However they are worded, all statements below give machine-learned estimates of the named method's results, not calculations or measurements. Some random noise has been added.

In the case of Zn occupying one Si site at the plane of contact between Pd2As and Si (001) (remark: an idealized interface), the minimum segregation energy (interface minus semiconductor interior, at the most favourable site) from ML-r²SCAN is about -1.94 eV.
For the bulk-to-interface transfer energy (dopant energy at the best interface site minus that in the semiconductor) for a single Cr interstitial at the boundary between Si (110) and a film of Pb (remark: an idealized interface), the ML-r²SCAN value is about -1.2 eV.
According to ML-r²SCAN, the interfacial segregation energy for In occupying one Ge site at the buried interface of Ir2Si-covered Ge (111) (remark: an idealized interface) equals -0.9 eV.
According to ML-HSE06, the E_bind (neutral pair from neutral constituents, > 0 is attractive) for a complex of a S-on-As substitution and a Br-on-As substitution in cubic GaAs equals 0.2 eV.
With exchange and correlation described by ML-r²SCAN, the interfacial segregation energy (energy at the preferred interface site, taking the semiconductor interior as zero) for a single Zn interstitial at the Si (111) face beneath a layer of ZrMo2 (remark: an idealized interface) is about -1.03 eV.
The ML-r²SCAN number for the best-site segregation energy (interface minus semiconductor interior) of Tm0.9Zn0.1O1.45 on Ge (001) with one Cl atom in an interstitial position at the interface (remark: an idealized interface; a learned potential made the glass) is -0.92 eV.
If ML-r²SCAN is used for Sn (100) deposited over H impurities at 3.2e14 cm⁻² on MoB2 (10-14) (remark: not checked against measurements), the resulting relaxed film-substrate work of separation is about 1.0 J/m2.
The ML-r²SCAN value of the bulk-to-interface transfer energy (dopant energy at the best interface site minus that in the semiconductor) for the Nb3Au2/Ge (001) interface with Bi on the Ge sublattice (remark: an idealized interface) is -1.3 eV.
The short answer is that the ML-r2SCAN+rVV10 relaxed work of separation for a film of Cu (111) on ε-TaN-type TaN (11-20) with 7.7 atoms of S per square nanometre at the interface (remark: this method has passed no lab check, and failed one on pairs that react) is 0.4 J/m2.
The table lists the ML-HSE06 Eb for neutral pair from neutral constituents (positive = bound) for W_i–F_As in cubic BAs (F-43m, no. 216) as about 2.74 eV.
ML-r²SCAN | Sn on a host lattice site at the plane of contact between Y0.8Al0.2O1.5 and Si (001) (remark: an idealized interface; a learned potential made the glass) | energy of segregation (dopant at the optimal interface site minus dopant in the semiconductor) | -0.2 eV
Our ML-r²SCAN estimate of the relaxed work of separation (impurity left on the energetically preferred surface) for the Tl (0001)-on-Al-terminated AlB2 (0001) interface carrying a sheet density of 8.6e14 F atoms per cm² (remark: not checked against measurements) is about 0.4 J/m2.
As for Be on the Si sublattice at an interface site in the Nb3Ge/SiGe (110) stack (remark: an idealized interface), the interfacial dopant segregation energy with ML-r²SCAN comes out at about -1.1 eV.
[ML-r²SCAN] The relaxed work of adhesion for a layer of Pt (111) on a substrate of Ga-terminated Ti2GaC (0001) with 12.3 atoms of C per square nanometre sandwiched between them (remark: not checked against measurements) is 1.5 J/m2.
What does ML-HSE06 give for the incremental interstitial binding energy of the TeV complex in diamond-cubic Ge (Fd-3m) with a single Hf interstitial attached (remark: all defects neutral)? 3.0 eV.
In the case of the Ta$_{i}$-Ga$_{Al}$ associate in zinc-blende AlAs, the binding energy (neutral defects, energy cost of separating the pair) from ML-HSE06 is 0.5 eV.
